Neural-network predictions

interface of In₀.₆₈₇₅Al₀.₃₁₂₅As₀.₅P₀.₅ with In₀.₈₇₅Al₀.₁₂₅P grown on InP(001) by ML-HSE06 + spin-orbit coupling (remark: this method failed a lab check) -> conduction band lineup (In₀.₈₇₅Al₀.₁₂₅P measured from In₀.₆₈₇₅Al₀.₃₁₂₅As₀.₅P₀.₅) -0.02 eV
PbSi7 in P-43m by ML-r2SCAN+rVV10 -> shear modulus 55 GPa
In₄Ta₃Sc in P3m1 by ML-r²SCAN -> shear modulus 55 GPa
PuFr₂O₄ in I4/mmm by ML-r²SCAN (remark: without LO-TO splitting) -> top zone-centre optical mode 609 cm^-1
ZrCu₅/GaN (101̄0) interface by ML-r²SCAN -> interface energy E_int 0.49 J m⁻²
Nb₃Au/GaAs (110) interface by ML-r2SCAN with HSE06 band edges (remark: this method failed a lab check) -> Schottky barrier Φn 0.56 eV
AlSb in P6₃mc, (112̄0) slab, from the bulk band edges by ML-HSE06 -> ionisation energy 5.08 eV
SnGaCa in I4₁md, paired Ga-on-Sn and Sn-on-Ga antisites, charge: 0 by ML-r²SCAN -> formation energy of a close antisite pair 0.08 eV
Ag8Al8SeS15 in C2 by ML-HSE06 -> static relative permittivity 7.6
Zn0.75Mg0.25Se/GaAs0.875Sb0.125 on AlAs(110) by ML-HSE06 + spin-orbit coupling (remark: this method failed a lab check) -> valence band lineup (Zn₀.₇₅Mg₀.₂₅Se measured from GaAs₀.₈₇₅Sb₀.₁₂₅) -1.38 eV
WN/ZnO (0001) interface by ML-r2SCAN with HSE06 band edges (remark: this method failed a lab check) -> Schottky barrier Φn -0.57 eV
RhIn₆Zr₃ in P3m1, (101̄0) slab by ML-r2SCAN+rVV10 -> workfunction 4.21 eV
Ti2Nb2SiZn6 in P-6m2 by ML-r²SCAN -> compression modulus 137 GPa
Zr₀.₄₁Si₀.₃₃Y₀.₂₆O₁.₈₇ glass by ML-r²SCAN (remark: a learned potential made the glass) -> static dielectric constant 14.6
P3121 AlAsO4(01-12) on R-3m Bi2GeTe4(0001) by ML-r2SCAN+rVV10 with HSE06 band edges -> valence band lineup (AlAsO₄ measured from Bi₂GeTe₄) -3.88 eV
In₂Pt₂Sr in P4/nmm by ML-r²SCAN -> ħω_p 4.59 eV